Learned estimates of DFT results for materials that may not exist (not simulated directly).

[ML-r2SCAN with HSE06's shift] Ge0.45In0.23Se0.18Te0.14 glass (remark: a learned potential made the glass; this method failed a lab check): estimated Tauc gap = 0.32 eV
[ML-HSE06+SOC] InAs/Al0.75Ga0.25As0.5625Sb0.4375 heterostructure (substrate: GaP0.375Sb0.625(001)) (remark: this method failed a lab check): valence-band edge of InAs above that of Al0.75Ga0.25As0.5625Sb0.4375 = 0.12 eV
[ML-r²SCAN] In7Ge2 (space group Fmm2): estimated VBM–CBM gap = 0.00 eV
[ML-r2SCAN+rVV10] La2MnAlS6 (space group P-1), (11-1) surface: surface formation energy = 0.73 J/m²
[ML-r²SCAN] thallium hexafluoroantimonate (space group R-3m, No. 166): average electron effective mass = 0.91 mₑ
[ML-r2SCAN+rVV10 with HSE06 band edges] scandium aluminum arsenide ScAlAs2 (space group R3m, No. 160), As interstitial (remark: further charges may be stable): acceptor ionization energy (0/−) = 0.62 eV
[ML-HSE] BaF2 (space group P42/mnm), (110) surface, from the bulk band edges: ionization energy = 8.40 eV
[ML-r2SCAN with HSE06 band edges] LaYCu2O2Se2 (space group P4mm, No. 99), missing O atom, under the most favorable growth conditions for the defect (remark: further charges may be stable): midgap formation energy = 2.83 eV
[ML-r2SCAN+rVV10] cobalt (space group R-3m, No. 166), dilute P dopant: heat of solution with respect to the pure elemental solute = -0.66 eV
[ML-r²SCAN] barium yttrium nickel sulfide BaYNiS3 (space group Cmcm, No. 63), neutral missing S atom, under sulfur-rich conditions: E_form = 3.68 eV
[ML-r²SCAN] Sr solute in hcp Co at 600 K: free energy change per solute atom on segregation from the bulk to grain boundaries = -1.86 eV
[ML-r2SCAN+rVV10 with HSE06 band edges] cubic GaSb(110) deposited on MgGa2O4(110) [Fd-3m]: valence-band edge of GaSb above that of MgGa2O4 = 3.99 eV